# Surrogate-model predictions for real and hypothetical materials

Task: estimate the ML-HSE06 + SOC result for InxGa1−xSb (x = 0.125)/gallium antimonide on InAs(110) (remark: this method failed a lab check).
Answer: hole barrier from the first layer into the second 0.06 eV

Task: estimate the ML-HSE06 + SOC result for AlxGa1−xN (x = 0.25)/InxAl1−xN (x = 0.25) on In0.3125Al0.6875N(0001) (remark: this method failed a lab check).
Answer: hole barrier from the first layer into the second 0.16 eV

Task: estimate the ML-HSE06 + SOC result for germanium/Cd0.375Mg0.625S0.75Se0.25 on GaAs(001) (remark: this method failed a lab check).
Answer: hole barrier from the first layer into the second 2.26 eV

Q: What does ML-HSE06 + SOC give for ZnxCd1−xSe (x = 0.1875)/In0.25Al0.75As0.375Sb0.625 on InP(110) (remark: this method failed a lab check)?
A: The hole barrier from the first layer into the second is -1.21 eV.